Machine-learning estimates, not calculations

Formula, Theory, Remark, Work of separation [J/m²]
Zr2Ni(110)/CaGe2O5(010) interface, ML-predicted r2SCAN+rVV10, this method failed a lab check: work of separation, 2.91
Ti(0001)/ZnGa2O4(111) interface, ML-predicted r2SCAN+rVV10, this method failed a lab check: work of separation, 3.99
hexagonal La(0001)/Fe(110) interface, ML-predicted r2SCAN+rVV10, -, 3.07
Fm-3m Rh(111) on Pmn21 WTe2(001), ML-predicted r2SCAN+rVV10, -, 1.67
Pm-3m TmIn3(110) on I4/mmm Pt2Si(112), ML-predicted r2SCAN+rVV10, -, 2.78
Ce(111) bonded to Pt-ended PtCoO2(0001), ML-predicted r2SCAN+rVV10, "this method has passed no lab check, and failed one on pairs that react", 5.64
P-62m Pt2Ge(10-10) on Pnnm FeAs2(010), ML-predicted r2SCAN+rVV10, this method failed a lab check: work of separation, 2.13
TiGa3(001)/MgTiO3(01-12) interface, ML-predicted r2SCAN+rVV10, this method failed a lab check: work of separation, 2
Ge2ON2(100)/LaCrO3(100) interface, ML-predicted r2SCAN+rVV10, -, 3.18
Tm(0001)/RbN3(100) interface, ML-predicted r2SCAN+rVV10, this method failed a lab check: work of separation, 1.39
rhombohedral Al2O3(01-12)/BaCl2(001) interface, ML-predicted r2SCAN+rVV10, -, 0.67
Pnnm CrB4(100) on Fm-3m Cu(110), ML-predicted r2SCAN+rVV10, -, 3.78
Al(111) bonded to Si2N2O(110), ML-predicted r2SCAN+rVV10, this method failed its lab check, 1.68
Pm-3m ZrRh3(111) on I4/mcm CuAl2(211), ML-predicted r2SCAN+rVV10, -, 4.26
Rh(111)/LaPt2(111) interface, ML-predicted r2SCAN+rVV10, -, 4.07
VNi3(001)/Sc2C(10-10) interface, ML-predicted r2SCAN+rVV10, -, 3.07
Co2MnSi(111)/As2Te3(100) interface, ML-predicted r2SCAN+rVV10, this method failed a lab check: work of separation, 2.97
ZrSiS(001)/Na2Se(111) interface, ML-predicted r2SCAN+rVV10, this method failed a lab check: work of separation, 0.27
Fe(110)/ZnCl2(100) interface, ML-predicted r2SCAN+rVV10, this method failed a lab check: work of separation, 1.07
Li2Se(110)/MgTiO3(10-14) interface, ML-predicted r2SCAN+rVV10, -, 0.63
Fd-3m YIr2(110) on P6422 TaSi2(10-10), ML-predicted r2SCAN+rVV10, -, 4.94
Nb2AlC(0001)/ZnSiO3(100) interface, ML-predicted r2SCAN+rVV10, this method failed a lab check: work of separation, 2.72
Cmcm LaRh(010) on P4/mmm MnPt(001), ML-predicted r2SCAN+rVV10, -, 3.03
CrB4(100)/Li(110) interface, ML-predicted r2SCAN+rVV10, -, 3.55